compound  space group  method  result
Li3TbBi2  P-3m1, No. 164  ML-r2SCAN meta-GGA  plasma energy ħω_p 0.81 eV
Ti2VCo3  P4/mmm  ML-r2SCAN meta-GGA  plasma energy ħω_p 3.49 eV
Rh2Ru6B  Fm-3m, No. 225  ML-r2SCAN+rVV10, from the Fermi surface  ⟨ħω_p⟩ 6.68 eV
La4NSe2S  P2/m, No. 10  ML-r2SCAN meta-GGA  plasma energy ħω_p 2.85 eV